Zr₂ON₂ (I4/mmm, No. 139), neutral point defect v_{N}, N-rich chemical potentials; ML-DFT (r2SCAN); unrelaxed E_form 4.54 eV
SrSiN₂ (Cmce, No. 64), neutral point defect v_{N}, N-rich chemical potentials; ML-DFT (r2SCAN); unrelaxed E_form 4.99 eV
PtZn₄ intermetallic (P4/mmm, No. 123), neutral point defect v_{Zn}, Zn-rich chemical potentials; ML-DFT (r2SCAN); unrelaxed E_form 0.74 eV
Er2ScAs3 (Immm), neutral Sc vacancy, Sc-rich; ML-r2SCAN+rVV10; unrelaxed E_form 6.4 eV
Li2Sr5In9 (P4/nmm), neutral Li vacancy, Li-rich; ML-DFT (r2SCAN); unrelaxed E_form 0.96 eV
InOF (P4/nmm, No. 129), neutral point defect v_{In}, In-rich chemical potentials; ML-DFT (r2SCAN); unrelaxed E_form 11.1 eV
Mn5Sn3 (P63/mcm), neutral Sn vacancy, Sn-rich; ML-DFT (r2SCAN); unrelaxed E_form 2.16 eV
Sc₃B₃N (P3̄m1, No. 164), neutral point defect v_{Sc}, Sc-rich chemical potentials; ML-DFT (r2SCAN); unrelaxed E_form 4.74 eV
PdSb (Pnma), neutral Pd vacancy, Pd-rich; ML-DFT (r2SCAN); unrelaxed E_form 1.29 eV
lanthanum palladium platinum phosphide (La₂Pd₄Pt₂P) (I4/mmm, No. 139), neutral point defect v_{P}, P-rich chemical potentials; ML-DFT (r2SCAN); unrelaxed E_form 2.65 eV
B₆P (Cmcm, No. 63), neutral point defect v_{P}, P-rich chemical potentials; ML-r2SCAN+rVV10; unrelaxed E_form 6.7 eV
aluminum zinc molybdenum oxide (Al₂Zn₂Mo₂O) (P6₃/mmc, No. 194), neutral point defect v_{Zn}, Zn-rich chemical potentials; ML-r2SCAN+rVV10; unrelaxed E_form 1.67 eV
yttrium cobalt oxide (Y₅Co₂O₁₂) (C2/m, No. 12), neutral point defect v_{O}, O-rich chemical potentials; ML-DFT (r2SCAN); unrelaxed E_form 2.19 eV
C₁₅H₁₈ClNO₄S (P2₁, No. 4), neutral point defect v_{H}, H-rich chemical potentials; ML-DFT (r2SCAN); unrelaxed E_form 2.16 eV
zirconium molybdenum antimonide (ZrMoSb) (Pnma, No. 62), neutral point defect v_{Zr}, Zr-rich chemical potentials; ML-DFT (r2SCAN); unrelaxed E_form 2.76 eV
ErRh₁₁Al intermetallic (C2/m, No. 12), neutral point defect v_{Rh}, Rh-rich chemical potentials; ML-DFT (r2SCAN); unrelaxed E_form 1.46 eV